# Neural-network predictions for real and hypothetical materials (not first-principles results)

When RbLiTcCl6 [P-31c] is calculated with ML-r2SCAN + spin-orbit coupling, the valence spin splitting is 0.00 meV. We ran ML-r2SCAN + spin-orbit coupling on CeCdP₂O₈ [No. 36] and found that its valence spin splitting is 2.03 meV.